Task: estimate the ML-r²SCAN+rVV10 result for Ni(001) on Zr-terminated CaZrO3(010) (remark: this method failed a lab check).
Answer: work of separation 1.83 J/m²

Q: What does ML-r²SCAN+rVV10 give for CuAu(101) on ZnAl2O4(001) (remark: this method failed a lab check)?
A: The work of separation is 0.84 J/m².

Q: What does ML-r²SCAN+rVV10 give for Co(0001) on La2O3(0001) (remark: this method failed a lab check)?
A: The work of separation is 1.24 J/m².

Task: estimate the ML-r²SCAN+rVV10 result for Ta(110) on MgO(110) (rock salt structure) (remark: this method failed a lab check).
Answer: work of separation 2.43 J/m²

Q: What does ML-r²SCAN+rVV10 give for Pd(001) on Nb2C(01−11) (remark: this method failed a lab check)?
A: The work of separation is 4.40 J/m².

Task: estimate the ML-r²SCAN+rVV10 result for Sc(0001) on Si-ended W5Si3(110) (W5Si3 structure) (remark: this method failed a lab check).
Answer: work of separation 3.70 J/m²

Task: estimate the ML-r²SCAN+rVV10 result for CoAl(110) on Pt2Si(112) (remark: this method failed a lab check).
Answer: work of separation 3.54 J/m²

Task: estimate the ML-r²SCAN+rVV10 result for Cd(0001) on PbF2(111) (fluorite structure) (remark: this method failed a lab check).
Answer: work of separation 0.42 J/m²

Task: estimate the ML-r²SCAN+rVV10 result for Ga(010) on baddeleyite-structured HfO2(111) (remark: this method failed a lab check).
Answer: work of separation 0.78 J/m²

Task: estimate the ML-r²SCAN+rVV10 result for Ni(111) on corundum-structured In2O3(0001) (remark: this method failed a lab check).
Answer: work of separation 1.47 J/m²

Task: estimate the ML-r²SCAN+rVV10 result for CoAl(110) on Li2O(111) (remark: this method failed a lab check).
Answer: work of separation 0.55 J/m²

Task: estimate the ML-r²SCAN+rVV10 result for Pt(111) on Mo-terminated Mo3Si(110) (remark: this method failed a lab check).
Answer: work of separation 5.15 J/m²

Q: What does ML-r²SCAN+rVV10 give for Cu(111) on C49-structured TiSi2(111) (remark: this method failed a lab check)?
A: The work of separation is 2.76 J/m².

Task: estimate the ML-r²SCAN+rVV10 result for Ag(111) on SiC(11−20) (4H structure) (remark: this method failed a lab check).
Answer: work of separation 1.86 J/m²

Task: estimate the ML-r²SCAN+rVV10 result for In(101) on Mo-terminated Mo3Si(110) (remark: this method failed a lab check).
Answer: work of separation 2.92 J/m²

Q: What does ML-r²SCAN+rVV10 give for Nb(110) on MoC(10−10) (remark: this method failed a lab check)?
A: The work of separation is 5.82 J/m².

Q: What does ML-r²SCAN+rVV10 give for Ca(111) on RhSi(001) (FeSi structure) (remark: this method failed a lab check)?
A: The work of separation is 2.49 J/m².

Task: estimate the ML-r²SCAN+rVV10 result for Sn(100) on MgO(001) (rock salt structure) (remark: this method failed a lab check).
Answer: work of separation 0.43 J/m²

Task: estimate the ML-r²SCAN+rVV10 result for Ni(111) on Ti-terminated TiB2(0001) (remark: this method failed a lab check).
Answer: work of separation 5.57 J/m²

Q: What does ML-r²SCAN+rVV10 give for Ir(111) on Ni2Si(210) (Co2Si structure) (remark: this method failed a lab check)?
A: The work of separation is 4.50 J/m².

Task: estimate the ML-r²SCAN+rVV10 result for Ru(0001) on Ta2C(0001) (remark: this method failed a lab check).
Answer: work of separation 6.15 J/m²

Q: What does ML-r²SCAN+rVV10 give for Na(110) on Mo2N(101) (remark: this method failed a lab check)?
A: The work of separation is 1.34 J/m².

Task: estimate the ML-r²SCAN+rVV10 result for Ir(111) on Ti-terminated Ti5Si3(0001) (remark: this method failed a lab check).
Answer: work of separation 5.09 J/m²

Task: estimate the ML-r²SCAN+rVV10 result for Os(0001) on CaMoO4(001) (remark: this method failed a lab check).
Answer: work of separation 1.00 J/m²

Task: estimate the ML-r²SCAN+rVV10 result for Sb(0001) on Pt2Si(101) (remark: this method failed a lab check).
Answer: work of separation 1.25 J/m²

Q: What does ML-r²SCAN+rVV10 give for Sn(100) on Pd-ended PdCoO2(0001) (delafossite structure) (remark: this method failed a lab check)?
A: The work of separation is 3.64 J/m².

Task: estimate the ML-r²SCAN+rVV10 result for Cu(001) on SrMoO3(110) (cubic perovskite structure) (remark: this method failed a lab check).
Answer: work of separation 1.59 J/m²

Task: estimate the ML-r²SCAN+rVV10 result for Ni(111) on Mo-ended MoC(0001) (tungsten carbide structure) (remark: this method failed a lab check).
Answer: work of separation 5.02 J/m²

Q: What does ML-r²SCAN+rVV10 give for Sn(100) on Y2O3(110) (bixbyite structure) (remark: this method failed a lab check)?
A: The work of separation is 0.84 J/m².

Task: estimate the ML-r²SCAN+rVV10 result for K(110) on rock salt-structured TaN(110) (remark: this method failed a lab check).
Answer: work of separation 1.30 J/m²

Task: estimate the ML-r²SCAN+rVV10 result for RuAl(110) on Ti2N(101) (remark: this method failed a lab check).
Answer: work of separation 3.50 J/m²

Q: What does ML-r²SCAN+rVV10 give for Al(111) on HfSi2(111) (C49 structure) (remark: this method failed a lab check)?
A: The work of separation is 1.90 J/m².